The following values are all machine-learning estimates of the named functional's results, rather than calculations or measurements. Some random noise has been added.

With the ML-HSE06 functional, the complex binding energy (sum of the two neutral formation energies minus that of the neutral pair) for the first-neighbour pair formed by Nb occupying one Al site and S on the As sublattice in AlAs works out to 0.8 eV.
Question: For an interstitial B atom located at the Si(110)/TaNi2Ga (relaxed from COD 1522471) boundary (remark: an idealized interface), what is the segregation energy (best interface site versus semiconductor bulk, negative values favour pile-up) in ML-r2SCAN? Answer: -3.3 eV.
ML-r2SCAN segregation energy (dopant energy at the best interface site minus that inside the semiconductor) for a single vanadium interstitial at the junction of Sc5Si3 (Mn5Si3 type) and Ge(001) (remark: an idealized interface): about -3.30 eV.
This section concerns a film of Sr(111) on Al-ended V2AlC(0001) (211 MAX structure) with C at a dose of 3.5e14 cm^-2 at the interface (remark: not checked against measurements), whose interfacial work of separation in ML-r2SCAN is about 1.6 J/m².
For Pd(001) deposited over 3.1e14 atoms/cm² of P on W2C(111) (ζ-Fe2N structure) (remark: not checked against measurements), we find the ML-r2SCAN relaxed adhesion energy (work per area to split the interface, minimized over which surface keeps the impurity) to be 3.2 J/m2.
The ML-HSE06 number for the defect-defect binding energy of the S interstitial immediately neighbouring a single Ru interstitial in bixbyite Y2O3 (remark: all defects neutral) is 4.00 eV.
At the ML-HSE06 level, the pair dissociation energy (energy needed to split the neutral pair into isolated neutral defects) for substitutional H on the O site directly beside a single Nb atom replacing In in bixbyite In2O3 is -0.3 eV.
Question: For the 1NN complex of the S_i defect with C substituting for Sb in GaSb, what is the neutral-state binding energy in ML-HSE06? Answer: 1.3 eV.
In this work, the pair stabilization energy (energy saved by combining two neutral defects into a neutral complex) for a pair of adjacent defects in Ga2O3 comprising the P_O substitutional defect and a single Sr atom replacing Ga at the ML-HSE06 level is 0.71 eV.
Here the defect binding energy (pair and separate parts all uncharged, positive means bound) for a complex of the Br_Ge substitutional defect and the S_i defect at nearest-neighbour separation in SiGe, ordered as zinc blende (the real alloy is random) is given by ML-HSE06 as about 2.83 eV.
Checked the ML-HSE06 pair binding energy (energy of the isolated neutral defects minus that of the neutral pair) for the nearest-neighbour pair of interstitial Fe and the vanadium-on-Si substitution in SiGe, ordered as zinc blende (the real alloy is random) and got about 1.46 eV.
